Estimates for ideal, clean interfaces

We ran ML-estimated r2SCAN+rVV10 on an YRh2 (110) (Fd-3m)/CaCrO4 (110) (I41/amd) junction (remark: this method failed a lab check: work of separation) and found that its work of separation is 2.1 J m-2.
When a Ni3Sn4 (100) (C2/m)/CaCN2 (11-20) (R-3m) junction is calculated with ML-estimated r2SCAN+rVV10 (remark: this method failed a lab check: work of separation), the work of separation is 1.1 J m-2.
When a HfSi (001) (Pnma)/TlErS2 (0001) (R-3m) junction is calculated with ML-estimated r2SCAN+rVV10 (remark: this method failed a lab check: work of separation), the work of separation is 1.1 J m-2.
When a BaMoO3 (100) (Pm-3m)/La3TaO7 (001) (Cmcm) junction is calculated with ML-estimated r2SCAN+rVV10 (remark: this method failed a lab check: work of separation), the work of separation is 1.8 J m-2.
When a NbAs (001) (I41md)/Re (0001) (P63/mmc) junction is calculated with ML-estimated r2SCAN+rVV10, the work of separation is 4.9 J m-2.
When a BAsO4 (100) (I-4)/BPO4 (100) (I-4) junction is calculated with ML-estimated r2SCAN+rVV10, the work of separation is 1.6 J m-2.
We ran ML-estimated r2SCAN+rVV10 on P63/mmc Zr(10-10) on Cmcm ZrGe2(010) and found that its work of separation is 4 J m-2.
When a ZrW2 (100) (Fd-3m)/SrTe (100) (Fm-3m) junction is calculated with ML-estimated r2SCAN+rVV10 (remark: this method failed a lab check: work of separation), the work of separation is 1.3 J m-2.
When a TaC (100) (Fm-3m)/ErSb (100) (Fm-3m) junction is calculated with ML-estimated r2SCAN+rVV10, the work of separation is 1.3 J m-2.
We ran ML-estimated r2SCAN+rVV10 on a Ho (0001) (P63/mmc)/MnPt (101) (P4/mmm) junction and found that its work of separation is 3.4 J m-2.
We ran ML-estimated r2SCAN+rVV10 on a HfMo2 (111) (Fd-3m)/Ti (10-11) (P63/mmc) junction and found that its work of separation is 5.6 J m-2.
We ran ML-estimated r2SCAN+rVV10 on P4/mbm V3B2(100) on R-3 CaSnF6(01-12) (remark: this method failed a lab check: work of separation) and found that its work of separation is 2.4 J m-2.
When R-3 Mo3Te4(01-12) on I4/m Nb5Te4(100) is calculated with ML-estimated r2SCAN+rVV10, the work of separation is 1 J m-2.
We ran ML-estimated r2SCAN+rVV10 on a VB (111) (Cmcm)/Ru (10-11) (P63/mmc) junction and found that its work of separation is 5.7 J m-2.
When a CaSnO3 (0001) (R-3)/PbBr2 (001) (Pnma) junction is calculated with ML-estimated r2SCAN+rVV10, the work of separation is 0.4 J m-2.
We ran ML-estimated r2SCAN+rVV10 on I-42d CuPN2(101) on I4/mmm OsAl2(001) and found that its work of separation is 3.3 J m-2.
We ran ML-estimated r2SCAN+rVV10 on a ThGe (100) (Fm-3m)/Cu2WS4 (001) (I-42m) junction (remark: this method failed a lab check: work of separation) and found that its work of separation is 0.6 J m-2.
We ran ML-estimated r2SCAN+rVV10 on a BaF2 (111) (Fm-3m)/ZnS (10-10) (P63mc) [4H polytype] junction and found that its work of separation is 0.4 J m-2.
When a ScGe2 (010) (Cmcm)/Mn2Au (001) (I4/mmm) junction is calculated with ML-estimated r2SCAN+rVV10, the work of separation is 2.9 J m-2.
When an YbIn (100) (Pm-3m)/Ba2CaWO6 (001) (I4/m) junction is calculated with ML-estimated r2SCAN+rVV10 (remark: this method failed a lab check: work of separation), the work of separation is 1.7 J m-2.
We ran ML-estimated r2SCAN+rVV10 on a LuMg (110) (Pm-3m)/CaNb2O6 (100) (Pbcn) junction (remark: this method failed a lab check: work of separation) and found that its work of separation is 1.5 J m-2.
We ran ML-estimated r2SCAN+rVV10 on an Al (111) (Fm-3m)/KPrS2 (10-14) (R-3m) junction (remark: this method failed a lab check: work of separation) and found that its work of separation is 0.6 J m-2.
When the Au (001)/C-terminated W2C (110) (ζ-Fe2N structure) interface is calculated with ML-estimated r2SCAN+rVV10 (remark: this method has passed no lab check, and failed one on pairs that react), the work of separation is 2.5 J m-2.
We ran ML-estimated r2SCAN+rVV10 on Fm-3m Cu(111) on Ccce AuSn4(010) and found that its work of separation is 1.9 J m-2.